Estimated by a model fitted to DFT

## SiGe, ordered as zinc blende (the real alloy is random), first-neighbour pair formed by a single Si vacancy and C occupying one Ge site
estimated HSE06 results
energy gain upon C_Ge(0) + v_Si(+1) → C_Ge–v_Si(+1): 0.19 eV

## w-AlN, Ca on Al's site next to Sn on Al's site
estimated HSE06 results
binding energy evaluated at the valence band's top: -0.2 eV

## WSe2, interstitial Pt atoms [0], bulk 2H
ML-predicted r2SCAN results
migration barrier: 1.31 eV

## cubic InP (space group F-43m), Sr on In's site next to interstitial Co
estimated HSE06 results
binding energy (positive if they attract) (Sr_In(-1) + Co_i(+1) → Sr_In–Co_i(0)): 0.53 eV